1. KBeBiSbAs (103) (space group #62): ML-r²SCAN+rVV10 E_surf 0.5 J/m²
2. S (sulfur) (space group #148), (101̄0)-oriented surface: ML-r²SCAN+rVV10 E_surf 0.2 J/m²
3. BaO (space group P42/mnm), (100) surface: ML-DFT-r2SCAN E_surf 0.4 J/m²
4. Co10SnB3 (space group Fm-3m), (331) surface: ML-DFT-r2SCAN E_surf 2.2 J/m²
5. Nb₃Ti₃Pd₂B (112̄0) (space group #189): ML-DFT-r2SCAN E_surf 2.2 J/m²
6. LiMgCuZn (001) (space group #119): ML-DFT-r2SCAN E_surf 1.0 J/m²
7. YbFe₃P₂ (101̄1) (space group #191): ML-DFT-r2SCAN E_surf 1.6 J/m²
8. Tl21In4GeSb10 (space group I4/m), (101) surface: ML-RPBE E_surf 0.1 J/m²